Machine-learning estimates, not calculations

gallium(III) nitride (GaN) (space group P63mc), migration of the Cd_Ga–V_Ga pair, wurtzite, charge state -4 / surrogate r2SCAN / migration barrier: 2.18 eV
monoclinic ZrO2 (space group P21/c), Cl on O's site next to S on O's site / ML-predicted HSE06 (remark: shallow levels aren't counted) / transition level below conduction band (+1/0): 0.39 eV
theta-aluminium oxide, substitutional tin impurity at the aluminum site paired with a substitutional scandium impurity at the aluminum site / ML-predicted HSE06 / binding energy (positive if they attract) (Sc_Al(0) + Sn_Al(-1) → Sc_Al–Sn_Al(-1)): 0.28 eV
4H-carborundum (space group P63mc), cobalt interstitial defect paired with a carbon-site vacancy / ML-HSE06 (remark: shallow levels aren't counted) / transition level above valence band (0/-1): 2.48 eV
rutile germanium oxide, substitutional indium impurity at the germanium site paired with a substitutional boron impurity at the germanium site / ML-predicted HSE06 (remark: shallow levels aren't counted) / transition level below conduction band (0/-1): 2.83 eV
wurtzite aluminium nitride (space group P63mc), substitutional calcium impurity at the aluminum site paired with a substitutional silver impurity at the aluminum site / ML-HSE06 / binding energy (positive if they attract) (Ag_Al(0) + Ca_Al(0) → Ag_Al–Ca_Al(0)): 0.48 eV
monoclinic HfO2 (space group P21/c), Nb on Hf's site next to W on Hf's site / surrogate HSE06 (remark: shallow levels aren't counted) / transition level above valence band (+2/+1): 3.3 eV
alpha-quartz silicon dioxide, substitutional antimony impurity at the silicon site paired with a substitutional rhenium impurity at the silicon site / ML-HSE06 (remark: shallow levels aren't counted) / transition level above valence band (+3/+2): 0.75 eV
ZB gallium(III) arsenide, copper interstitial defect paired with a substitutional hafnium impurity at the gallium site / ML-estimated HSE06 (remark: shallow levels aren't counted) / transition level below conduction band (+2/0): 0.42 eV
gallium(III) phosphide (GaP) (space group F-43m), tin hopping between interstitial positions, zinc-blende, charge state 0 / ML-predicted HSE06 / migration barrier: 0.87 eV
zinc(II) sulfide (ZnS) (space group F-43m), migration of the La_Zn–V_Zn pair, zinc-blende, charge state -1 / surrogate r2SCAN / migration barrier: 1.82 eV
bixbyite indium sesquioxide (space group Ia-3), vanadium interstitial defect paired with a substitutional phosphorus impurity at the oxygen site / surrogate HSE06 (remark: shallow levels aren't counted) / transition level above valence band (+8/+6): 0.8 eV
zircon-type ZrSiO4, zirconium-site vacancy paired with a substitutional calcium impurity at the silicon site / estimated HSE06 (remark: shallow levels aren't counted) / transition level above valence band (-1/-2): 1.89 eV
cuprite dicopper oxide, substitutional tungsten impurity at the copper site paired with a substitutional potassium impurity at the copper site / ML-HSE06 / binding energy (positive if they attract) (K_Cu(0) + W_Cu(0) → K_Cu–W_Cu(0)): 0.09 eV
h-boron nitride, iron interstitial defect paired with a substitutional copper impurity at the boron site / surrogate HSE06 (remark: shallow levels aren't counted) / transition level below conduction band (-1/-2): 0.07 eV
indium gallium zinc oxide (InGaZnO4) (space group P2/m), iron interstitial defect paired with an indium-site vacancy, an ordered alloy / surrogate HSE06 (remark: shallow levels aren't counted) / transition level above valence band (0/-1): 1.58 eV
wurtzite beryllia, substitutional nitrogen impurity at the oxygen site paired with a substitutional indium impurity at the beryllium site / ML-HSE06 / binding energy (positive if they attract) (In_Be(+1) + N_O(0) → In_Be–N_O(+1)): 0.41 eV
germanium-I, hydrogen interstitial defect paired with substitutional tellurium / ML-estimated HSE06 / binding energy (positive if they attract) (between neutral defects): 1.82 eV
TiO2 (space group I41/amd), Ni migration by the interstitial mechanism, anatase, charge +1 / estimated HSE06 / migration barrier: 0.61 eV
β-Ga2O3 (space group C2/m), S on O's site next to interstitial Mn / ML-HSE06 / binding energy (positive if they attract) (S_O(0) + Mn_i(+3) → S_O–Mn_i(+3)): 0.03 eV
zinc-blende Si0.5Ge0.5, substitutional vanadium impurity at the silicon site paired with a substitutional platinum impurity at the germanium site, an ordered alloy / ML-predicted HSE06 (remark: shallow levels aren't counted) / transition level above valence band (0/-1): 0.53 eV
gallium(III) antimonide (GaSb) (space group F-43m), carbon hopping between interstitial positions, zinc-blende, charge state +2 / ML-estimated HSE06 / migration barrier: 0.88 eV
boron monoarsenide (BAs) (space group F-43m), chromium hopping between interstitial positions, zinc-blende, charge state +3 / ML-predicted HSE06 / migration barrier: 2.16 eV
beta-trisilicon tetranitride (space group P63/m), iron interstitial defect paired with a substitutional phosphorus impurity at the silicon site / ML-HSE06 / binding energy (positive if they attract) (Fermi level at the conduction band's bottom): 0.99 eV
A-lanthanum(III) oxide, oxygen-site vacancy paired with a substitutional zinc impurity at the lanthanum site / ML-predicted HSE06 (remark: shallow levels aren't counted) / transition level above valence band (+2/+1): 0.75 eV
diamond (carbon), substitutional zinc paired with substitutional germanium / ML-HSE06 / binding energy (positive if they attract) (Ge_C(0) + Zn_C(-1) → Ge_C–Zn_C(-1)): -0.23 eV
2H-tungsten(IV) selenide, nitrogen interstitial defect paired with a substitutional gallium impurity at the tungsten site / ML-estimated HSE06 / binding energy (positive if they attract) (Ga_W(-1) + N_i(+1) → Ga_W–N_i(0)): 1.69 eV
diamond cubic Si (space group Fd-3m), Ge on Si's site next to Pd on Si's site / ML-HSE06 / binding energy (positive if they attract) (Ge_Si(0) + Pd_Si(-1) → Ge_Si–Pd_Si(-1)): 0.01 eV
zinc(II) selenide (ZnSe) (space group F-43m), molybdenum hopping between interstitial positions, zinc-blende, charge state +1 / ML-estimated r2SCAN / migration barrier: 0.89 eV
ZnTe (space group F-43m), Re migration by the vacancy mechanism, zinc-blende, on Zn's site, paired with a vacancy of Zn, charge -1 / surrogate r2SCAN / migration barrier: 1.7 eV